Learned estimates of DFT results for real and hypothetical materials (not calculations)

ML-r²SCAN+rVV10 run on FrGaSe2 (space group C2/c) finished: formation energy = -1.15 eV per atom
ML-r²SCAN+rVV10 run on MnP2 (space group C2/m) finished: formation energy = -0.35 eV per atom
ML-r²SCAN+rVV10 run on Rb2Pd2PtSe4 (space group Fmmm) finished: formation energy = -0.76 eV per atom
ML-r2SCAN run on ordered CsHg0.5Zn1.5F6 (space group C2/m) finished: formation energy = -2.32 eV per atom
ML-r²SCAN+rVV10 run on Hg2P (space group R-3m) finished: formation energy = 0.15 eV per atom
ML-r²SCAN+U run on RbZn2CrF8 (space group P-1) finished: formation energy = -2.83 eV per atom
ML-r2SCAN run on Sc2IrRuAu4 (space group Pmma) finished: formation energy = -0.52 eV per atom
ML-r²SCAN+U run on Ca5Co2Cu2MoO12 (space group P1) finished: formation energy = -2.28 eV per atom
ML-r²SCAN+U run on BaPb2Co3Si3O12 (space group P63) finished: formation energy = -2.31 eV per atom
ML-HSE06 run on AlZnRu3O8 (space group I-4m2) finished: formation energy = -1.46 eV per atom
ML-r²SCAN+rVV10 run on RbUS2 (space group R-3m) finished: formation energy = -1.79 eV per atom
ML-r2SCAN run on Sc6MnGa2 (space group P-62m) finished: formation energy = -0.34 eV per atom
ML-r²SCAN+rVV10 run on Hf2Ta6Sn7 (space group P4/nmm) finished: formation energy = -0.16 eV per atom
ML-r2SCAN run on Ca6Mg3In (space group P21/m) finished: formation energy = -0.14 eV per atom
ML-r2SCAN run on Nd2Si4Ni9Pd9 (space group I41/amd) finished: formation energy = -0.56 eV per atom
ML-PBEsol run on ScZrGe (space group Pnma) finished: formation energy = -0.74 eV per atom